CeIr2B2C in I4/mmm, tetragonal / ML-r²SCAN / transverse sound speed: 2.63 km/s
Dy(HSeO3)2 in P-1, triclinic / ML-r²SCAN+rVV10 and r²SCAN / strongest infrared line's intensity: 2968 km/mol
Zr21Al2InNi15 in R3 / ML-r²SCAN / resistivity times mean free path along worst axis: 41.8 ×10⁻¹⁶ Ω m²
CrNi8 intermetallic in I4/mmm, tetragonal / ML-r²SCAN / spin polarisation at Fermi level: -34 %
TaTi4FeCoSi5 in Cmce, orthorhombic / ML-r²SCAN / permittivity at 633 nm (ε2): 19.5
LiZrAl3Pd7 intermetallic in P-4, tetragonal / ML-r²SCAN / density: 8.56 g/cm³
strontium bismuth arsenide (Sr4BiAs2) in I-42d, tetragonal / ML-r²SCAN+rVV10 / resistivity times mean free path: 38.8 ×10⁻¹⁶ Ω m²
HfMo7 intermetallic in P4/mmm, tetragonal / ML-r²SCAN / plasmonic quality −ε1/ε2 at 633 nm: 0.09